Neural-network predictions for real and hypothetical materials (not first-principles results).

Crystal, Space group, Case, Functional, Remark, Result
Ce2N2Te, P-3m1, -, ML-DFT-HSE06, -, formation energy from the elements -1.64 eV atom⁻¹
β-Al0.25In0.25Ga1.5O3/β-In0.5Al0.5GaO3 interface on a (010) β-AlIn0.25Ga0.75O3 substrate, -, -, an ML model of a dielectric-dependent hybrid + SOC, this method failed a lab check, VBO (β-Al0.25In0.25Ga1.5O3 relative to β-Al0.5In0.5GaO3) -0.21 eV
Tb6Ga2Sn3Ir9Pt4, P4/mmm, (001) surface, ML-RPBE, -, N adsorption energy (RPBE) 0.39 eV
Ta2AlC on c-BN(001), -, -, ML-r2SCAN with HSE06 band edges, this method failed a lab check, φ_Bn 2.63 eV
amorphous Ge21Se61Te18, -, -, an ML model of a learned potential, -, density ρ 4.31 g/cm3
Li3PO4(100) [Pnma]/MoSe2(0001) [P6_3/mmc] interface, -, -, ML-r2SCAN+rVV10 with HSE06 band edges, -, VBO (Li3PO4 relative to MoSe2) -2.03 eV
Lu3Pd on amorphous SiO2, -, -, ML-DFT-r2SCAN, a learned potential made the glass; this method failed a lab check, effective work function (EWF) 3.30 eV
Nb3SeIBr3Cl3, P-3m1, -, ML-DFT-r2SCAN, -, electronic contribution to the dielectric constant from r2SCAN 6.22
Ga0.875Al0.125N/Zn0.75Mg0.25O interface on a (0001) Al0.1875Ga0.8125N substrate, -, -, ML-HSE06 + SOC, this method failed a lab check, VBO (Al0.125Ga0.875N relative to Mg0.25Zn0.75O) 0.03 eV
Na6AlS2, P2_1/m, (001) facet, ML-DFT-r2SCAN, -, H2O adsorption energy (r2SCAN) -0.70 eV
YScO3(001) [Pnma] covered by Ni3S2(01-12) [R32], -, -, ML-r2SCAN+rVV10 with HSE06 band edges, this method failed a lab check, φ_Bn 3.64 eV
NaAg3Mn2O6, C2/m, -, ML-r2SCAN+U, -, m_e* 1.04 mₑ
TiSb on BAs(001), -, -, ML-DFT-r2SCAN, -, interfacial energy per unit area (γ_int) 0.79 J m⁻²
TaCrPt2, P4/mmm, (210) facet, ML-DFT-r2SCAN, -, surface energy γ 2.40 J m⁻²
Hf12NiSn4Pt, P-62m, -, ML-r2SCAN+rVV10, -, formation energy from the elements -0.52 eV atom⁻¹
Zn30Cu3Te40Pt5, P6_3mc, -, ML-DFT-HSE06, -, estimated VBM–CBM gap 0.00 eV
Mn2ON2, P1, -, ML-DFT-r2SCAN, -, static ε_r 21.8
LiSrNbO5, C2/c, -, ML-DFT-HSE06, -, estimated VBM–CBM gap 4.26 eV
GaN with a Sr0.9Lu0.1O0.64N0.27 overlayer, -, -, ML-r2SCAN with hybrid band edges, a learned potential made the glass; this method failed a lab check, electron tunneling barrier 0.16 eV
C4H4BrKN2O3, P2_1/c, -, ML-r2SCAN+rVV10, -, hole eff. mass 12.8 mₑ
"CaTiO3(001) [Pnma]/SnSe(010) [Cmcm] junction, lattice match 2", -, -, ML-r2SCAN+rVV10, this method failed a lab check, ideal work of separation 0.44 J m⁻²
CH6LiN5O5, P2_1/c, calculated at 300 K, ML-DFT-r2SCAN, -, isotopically pure lattice thermal conductivity 1.94 W m⁻¹ K⁻¹
KSrCd2GaBi, P2_1/m, -, ML-DFT-r2SCAN, -, bulk modulus B_0 28.0 GPa
Ta5Eu2, C2/c, "neutral Eu vacancy, Eu-rich", ML-DFT-r2SCAN, -, formation energy E_f 2.24 eV